Machine-learning estimates, not calculations

At the ML-predicted r2SCAN+rVV10 level, P4/mmm NbIr(100) on C2/m TaAs2(20-1) shows an ideal work of separation (W_sep) of 3.27 J m-2.

According to ML-predicted r2SCAN+rVV10, C2/m MgV2O6(001) on F-43m GaN(100) has an ideal work of separation (W_sep) of 2.28 J m-2.